Machine-learning estimates for materials that may not exist (not simulated directly)

monoclinic BaNiGeO4 (P2_1/c, #14), temperature: 300 K / ML-r²SCAN+U / heat-capacity-weighted relative anharmonic linewidth (% of phonon frequency): 3.1
orthorhombic BaGeSi3O9 (Ama2, #40), temperature: 300 K / ML-r2SCAN / heat-capacity-weighted relative anharmonic linewidth (% of phonon frequency): 1.7